Br2HgIIn2O2 (#2), O vacancy (v_O) diffusion, ion charge: -2, path: the easiest / ML-HSE06 on a learned potential's paths / migration barrier: 0.88 eV
Cr2O9Te3 (#165), O vacancy (v_O) diffusion, ion charge: -2, path: the easiest / ML-r2SCAN on a learned potential's paths / migration barrier: 0.86 eV
NbNi3P2Pt (#160), Nb vacancy (v_Nb) diffusion, path: the easiest / ML-r2SCAN on a learned potential's paths / migration barrier: 2.75 eV
O8V3Zn2 (#186), O vacancy (Va_O) diffusion, ion charge: 2, path: the easiest / ML-HSE06 on a learned potential's paths / migration barrier: 0.57 eV